Estimated by a model fitted to DFT

## TaAs2 (20-1)/Ni3C (10-14) stack
ML-predicted r²SCAN+rVV10 results
ideal work of separation (W_sep): 3.23 J/m²

## α-W (110)/Ni3Sn4 (20-1) stack
ML-predicted r²SCAN+rVV10 results
ideal work of separation (W_sep): 3.39 J/m²